Machine-learning estimates, not calculations

Crystal & Case & Functional & Defect-pair binding energy for Li_Hf(0) + Y_Hf(-1) → Li_Hf–Y_Hf(-1) [eV] \\
\hline
monoclinic HfO2 & Y_Hf substitution beside Li in place of one Hf atom & ML-estimated HSE06 & 0.58 \\